Estimated by a model fitted to DFT

Task: estimate the ML-predicted r²SCAN+rVV10 result for IrGe4(0001) (P3121) grown on NbB2(0001) (P6/mmm).
Answer: work of separation 4.2 J/m²

Task: estimate the ML-predicted r²SCAN+rVV10 result for LiTl(100) (Pm-3m) grown on NdTe(100) (Fm-3m).
Answer: work of separation 0.89 J/m²

Q: What does ML-predicted r²SCAN+rVV10 give for ZrB2(10-11) (P6/mmm) grown on Fe3Al(110) (Fm-3m)?
A: The work of separation is 3.91 J/m².

Task: estimate the ML-predicted r²SCAN+rVV10 result for NiB(111) (Cmcm) grown on YPd3(100) (Pm-3m).
Answer: work of separation 3.52 J/m²